Crystal & Symmetry & Case & Functional & Remark & Result \\
\hline
Th-Pa-Cu compound Th$_3$Pa$_3$Cu$_2$ & #99 & - & ML-r²SCAN & - & predicted band gap 0.0 eV \\
Sm2Co(SeO4)2(TeO3)2 & P-1 & at 300 K & ML-r2SCAN+U & - & isotopically pure lattice thermal conductivity 1.4 W/m·K \\
YSi & I41/amd & (112) surface & ML-r2SCAN+rVV10 & - & workfunction 3.7 eV \\
MnPt2Cu5 & Pbam & (120) surface & ML-r²SCAN & - & surface energy 1.7 J/m2 \\
SrHo2Ir2 & R-3 & - & ML-r²SCAN & - & E$_f$ -0.7 eV atom⁻¹ \\
Cu5TaO6 & C2/m & (100) surface & ML-r2SCAN+U+rVV10 & - & ionization energy 5.5 eV \\
crystalline W$_3$AlC$_4$ on an a-HfO$_2$ substrate & - & - & ML-r²SCAN & a learned potential made the glass & W$_{sep}$ (unrelaxed) 1.9 J/m2 \\
amorphous Ti57Si43 & - & - & ML-r²SCAN & a learned potential made the glass & energy of formation ΔE$_f$ -0.5 eV atom⁻¹ \\
amorphous Co63Hf23Zr14 oxide & - & - & ML-r2SCAN+rVV10 & a learned potential made the glass & density ρ 6.8 g/cm^3 \\
Na$_2$USn$_2$S$_6$ (sodium uranium tin sulfide) & #12 & - & ML-HSE06 & - & predicted band gap 1.2 eV \\
Hf-Sc-Co compound HfScCo$_2$ & #123 & (1 1 4) facet & ML-r²SCAN & - & workfunction 3.6 eV \\
orthorhombic tin monosulfide (100) with an orthorhombic RbO(001) overlayer & - & - & ML-r2SCAN+rVV10 & this method failed a lab check & ideal work of separation (W$_{sep}$) 0.3 J/m2 \\
La$_2$ScGaO$_6$ (lanthanum scandium gallium oxide) & #14 & - & ML-r²SCAN & - & shear modulus μ 85 GPa \\
B1 O6 Tm3 & #36 & - & ML-r2SCAN+rVV10 & - & E$_f$ -3.7 eV atom⁻¹ \\
γ-Bi$_2$MoO$_6$(100) deposited on eulytite-type bismuth germanate (100), coincidence cell 2 & - & - & ML-r2SCAN+rVV10 with HSE06 band edges & - & valence band discontinuity ΔE$_v$ (positive if higher in Bi$_2$MoO$_6$) 0.0 eV \\
amorphous La-Ti-Al-O (cation ratio La:Ti:Al = 88:7:5) & - & - & ML-r²SCAN & a learned potential made the glass & predicted bandgap with tail states 3.7 eV \\